compound & symmetry & functional & formation energy [eV/atom] \\
\hline
TlGe3PTe5 & Cm & ML-DFT-HSE06 & -0.04 \\
orthorhombic Zn$_{5}$Si$_{2}$N$_{6}$ & Pmma & ML-DFT-HSE06 & -0.45 \\
orthorhombic ordered Ba$_{0.5}$Sr$_{0.5}$Pt$_{5}$ & Pmmm & ML-DFT-r2SCAN & -0.58 \\
Gd8TaCr3N8 & Pm-3m & ML-DFT-r2SCAN & -1.32 \\
orthorhombic La$_{2}$VO$_{4}$(PO$_{4}$) & Cmc2$_{1}$ & ML-DFT-r2SCAN & -3.26 \\
trigonal PbAs$_{2}$ & P$\bar{3}$m1 & ML-DFT-PBEsol & 0.04 \\
tetragonal Zr$_{4}$AuGe & P4/mcc & ML-DFT-r2SCAN & -0.56 \\
BaRh3F11 & C2221 & ML-DFT-r2SCAN & -2.28 \\